For the model, Mo0.44Ta0.56S2 gets an ML-estimated elastic constant C13 of 9.7 GPa.